orthorhombic potassium copper phosphide K₂CuP (space group No. 63) by ML-r2SCAN+rVV10 shifted to the HSE06 gap → refractive index at long wavelengths 2.43
orthorhombic caesium tetrachlorocadmate (space group No. 62) by ML-r2SCAN+rVV10 shifted to the HSE06 gap → refractive index at long wavelengths 1.66
monoclinic strontium nickel ruthenium oxide Sr₆NiRu₂O₁₂ (space group No. 12) by ML-r2SCAN shifted to the HSE06 gap → refractive index at long wavelengths 2.30
tetragonal ordered Cs₀.₅Rb₀.₅InCl₄ (space group No. 82) by ML-r2SCAN+rVV10 shifted to the HSE06 gap → refractive index at long wavelengths 1.66
monoclinic rubidium protactinium chloride Rb₃PaCl₇ (space group No. 8) by ML-r2SCAN+rVV10 shifted to the HSE06 gap → refractive index at long wavelengths 1.62
tetragonal Co(OH)Br (space group No. 83) by ML-r2SCAN+U+rVV10 shifted to the HSE06 gap → refractive index at long wavelengths 1.88
rhombohedral ScHBr₂ (space group No. 160) by ML-r2SCAN+rVV10 shifted to the HSE06 gap → refractive index at long wavelengths 2.24
orthorhombic potassium octafluorotantalate(V) (space group No. 21) by ML-r2SCAN+rVV10 shifted to the HSE06 gap → refractive index at long wavelengths 1.451
triclinic C₈H₁₈O₂S (space group No. 2) by ML-r2SCAN+rVV10 shifted to the HSE06 gap → refractive index at long wavelengths 1.583
monoclinic C₈H₆N₆NiMg (space group No. 15) by ML-r2SCAN+rVV10 shifted to the HSE06 gap → refractive index at long wavelengths 1.69
La3AgGeS7 (space group P63) by ML-r2SCAN+rVV10 shifted to the HSE06 gap → refractive index at long wavelengths 2.55
trigonal BaFeAsO₆ (space group No. 149) by ML-r2SCAN+U shifted to the HSE06 gap → refractive index at long wavelengths 2.18
trigonal barium mercury molybdenum oxide BaHgMoO₆ (space group No. 149) by ML-r2SCAN+U shifted to the HSE06 gap → refractive index at long wavelengths 2.27
triclinic BaNi(TeO₄)₂ (space group No. 2) by ML-r2SCAN shifted to the HSE06 gap → refractive index at long wavelengths 1.90
tetragonal K₅Pr₄Zr₄O₁₆F (space group No. 82) by ML-r2SCAN shifted to the HSE06 gap → refractive index at long wavelengths 1.89
monoclinic manganese hafnium fluoride Mn₂HfF₈ (space group No. 12) by ML-r2SCAN+U shifted to the HSE06 gap → refractive index at long wavelengths 1.508
orthorhombic dirubidium tetrathiomolybdate (space group No. 62) by ML-r2SCAN+rVV10 shifted to the HSE06 gap → refractive index at long wavelengths 2.32
tetragonal BRuO₄ (space group No. 88) by ML-r2SCAN shifted to the HSE06 gap → refractive index at long wavelengths 3.15
Lu2Sc2C3 (space group I213) by ML-r2SCAN+rVV10 shifted to the HSE06 gap → refractive index at long wavelengths 3.57
alpha-bismuth octaborate by ML-r2SCAN shifted to the HSE06 gap → refractive index at long wavelengths 1.70
orthorhombic lanthanum calcium fluoride La₂CaF₈ (space group No. 44) by ML-r2SCAN shifted to the HSE06 gap → refractive index at long wavelengths 1.546
rhombohedral Ca₂FePO₆ (space group No. 146) by ML-r2SCAN+U shifted to the HSE06 gap → refractive index at long wavelengths 1.92
triclinic Ti₃Sb₅RhO₁₆ (space group No. 1) by ML-r2SCAN shifted to the HSE06 gap → refractive index at long wavelengths 2.32
monoclinic lanthanum plutonium oxide LaPuO₅ (space group No. 15) by ML-r2SCAN shifted to the HSE06 gap → refractive index at long wavelengths 2.16